Estimated by a model fitted to DFT

crystal, space group, case, theory, result
HfZrO4, Pc, "Si on O's site next to Sr on Hf's site, an ordered alloy", ML-HSE06 hybrid DFT, binding energy of the complex (positive if bound) for Si_O⁺⁶ + Sr_Hf⁻² -> (Si_O-Sr_Hf)⁺⁴ 2.91 eV
diamond-cubic germanium, "Fd-3m, cubic", Ga_Ge-Cr_i complex, ML-estimated HSE06 hybrid DFT, binding energy of the complex (positive if bound) for EF at the VBM 0.81 eV
ZnTe, F-43m, B on Zn's site next to Sc on Zn's site, ML-predicted HSE06 hybrid DFT, binding energy of the complex (positive if bound) for EF at midgap -0.09 eV
bixbyite diindium trioxide, -, Mg_In-O_i complex, surrogate HSE06 hybrid DFT, binding energy of the complex (positive if bound) for neutral defects 1.4 eV
wurtzite beryllium monoxide, "P6_3mc, hexagonal", S_O-Cu_i complex, surrogate HSE06 hybrid DFT, binding energy of the complex (positive if bound) for EF at midgap 0.7 eV
HfO2 (hafnium(IV) oxide), "Pca2_1, orthorhombic", Mg_Hf-Cr_i complex, ML-HSE06 hybrid DFT, binding energy of the complex (positive if bound) for EF at the CBM -0.43 eV
4H-SiC, P63mc, Sc on Si's site next to Sn on Si's site, ML-estimated HSE06 hybrid DFT, binding energy of the complex (positive if bound) for Sc_Si⁻¹ + Sn_Si⁰ -> (Sc_Si-Sn_Si)⁻¹ -0.11 eV
m-zirconium(IV) oxide, -, Ga_Zr-V_Zr complex, surrogate HSE06 hybrid DFT, binding energy of the complex (positive if bound) for EF at the CBM -0.16 eV
cubic gallium monoarsenide, -, Li_Ga-Cu_i complex, ML-HSE06 hybrid DFT, binding energy of the complex (positive if bound) for Li_Ga⁻² + Cu_i⁺¹ -> (Li_Ga-Cu_i)⁻¹ 1.08 eV
wurtzite gallium mononitride, "P6_3mc, hexagonal", V_Ga-Li_i complex, ML-HSE06 hybrid DFT, binding energy of the complex (positive if bound) for EF at midgap 2.52 eV
low quartz (silicon(IV) oxide), -, Ga_Si-Na_Si complex, ML-predicted HSE06 hybrid DFT, binding energy of the complex (positive if bound) for EF at the VBM 1.54 eV
InGaZnO4 (indium gallium zinc oxide), "P2/m, monoclinic", "Sb_Zn-O_i complex, an ordered alloy", ML-predicted HSE06 hybrid DFT, binding energy of the complex (positive if bound) for neutral defects 1.79 eV
BN (boron nitride), "F-43m, cubic", Al_B-Mo_B complex, estimated HSE06 hybrid DFT, binding energy of the complex (positive if bound) for EF at the VBM -0.04 eV
corundum (aluminum(III) oxide), -, Ge_Al-F_i complex, estimated HSE06 hybrid DFT, binding energy of the complex (positive if bound) for Ge_Al⁺¹ + F_i⁻¹ -> (Ge_Al-F_i)⁰ 0.58 eV
2H-aluminium nitride, -, As_N-C_Al complex, ML-estimated HSE06 hybrid DFT, binding energy of the complex (positive if bound) for As_N⁰ + C_Al⁻² -> (As_N-C_Al)⁻² 2.49 eV
molybdenite (moly disulfide), "P6_3/mmc, hexagonal", Cl_S-Mg_Mo complex, surrogate HSE06 hybrid DFT, binding energy of the complex (positive if bound) for Cl_S⁺¹ + Mg_Mo⁻¹ -> (Cl_S-Mg_Mo)⁰ 1.38 eV